Surrogate-model predictions

ML-estimated DFT-HSE06 predicts that N on O's site next to interstitial Mn in monoclinic HfO2 [P21/c] has a pair binding energy ((N_O-Mnᵢ)²⁺ from N_O⁻ + Mnᵢ³⁺, positive means attraction) of 1.89 eV.
ML-predicted DFT-HSE06 gives a strontium dopant on an indium site paired with a titanium dopant on an indium site in bixbyite indium oxide [Ia3̄] a pair binding energy ((Sr_In-Ti_In)⁺ from Sr_In⁰ + Ti_In⁺, positive means attraction) of 0.42 eV.